formula  symmetry  system  functional  remark  result
amorphous As40Ge22Te38  -  -  ML-r2SCAN with HSE06's shift  a learned potential made the glass; this method failed a lab check  predicted Tauc bandgap Eg 0.64 eV
ZnMg2TeSe2  No. 36  Mg diffusion via vacancies, ion charge: 2, path: the easiest  ML-r2SCAN+rVV10 on a learned potential's paths  -  barrier height for migration 0.70 eV
Sc4Mn  No. 58  neutral Vac_Sc defect, Sc-rich limit  ML-r²SCAN  -  energy of formation 1.92 eV
1L GeS on a VS2 electrode  -  -  ML-r2SCAN+rVV10  -  energy per unit area to separate the interface into unrelaxed slabs 0.35 J/m^2
film of tetragonal Sr4P2O(001) on cubic SiGe(110)  -  -  ML-r2SCAN+rVV10  this method failed a lab check  work of separation per unit area 1.03 J/m^2
Ni2Bi2S5  No. 12  -  ML-r2SCAN and r2SCAN+rVV10  -  low-frequency dielectric constant 34.1
SnGa4As2Se  No. 121  -  ML-r²SCAN  -  clamped-ion permittivity ε∞ computed with the r2SCAN functional 13.3
W2RbCsO7  No. 2  -  ML-r²SCAN  -  predicted band gap 4.28 eV
Cr  Im-3m  dilute Sb solute  ML-r²SCAN  -  solution energy E_sol (elemental solute reference) 1.21 eV
In2AgNaTe4  No. 8  -  ML-r2SCAN+rVV10  -  bulk modulus B0 30.2 GPa
Cd2RaO3  No. 44  carriers: electrons  ML-HSE06 with spin-orbit coupling where it matters, over all directions  -  effective mass of electrons 0.226 m_0
amorphous HfSiO4–RuSn interface  -  -  ML-r²SCAN  a learned potential made the glass; this method failed a lab check  gate electrode EWF 4.61 eV